# A fitted model's guesses for known or invented materials (not calculations)

- YAgThTe4 [P2/m], at 300 K: ML-DFT-r2SCAN κL along c 0.85 W/m·K
- In1 Rb1 S3 [No. 14], absolute temperature 300 K: ML-DFT-r2SCAN κL along c 0.58 W/m·K